orthorhombic Mn2SnS4 (space group Cmmm, #65), (110) surface, from the bulk band edges by ML-hybrid DFT (HSE06) -> VBM depth below vacuum 5.59 eV
monoclinic Fe4O5 (space group C2, #5), (001) surface, from the bulk band edges by ML-DFT (r2SCAN) -> VBM depth below vacuum 4.79 eV
tetragonal Ca2SnO4 (space group I4/mmm, #139), (100) surface, from the bulk band edges by ML-DFT (r2SCAN) -> VBM depth below vacuum 5.30 eV
cubic BaO (space group Fm-3m, #225), (100) surface, from the bulk band edges by ML-DFT (r2SCAN) -> VBM depth below vacuum 3.15 eV